Machine-learning estimates, not calculations

## α-Al2O3, Zn substitutional on Al next to a Sr substitutional on Al
surrogate HSE06 results
remark: shallow levels aren't counted
(2−/−) level's depth below the conduction band minimum: 6.12 eV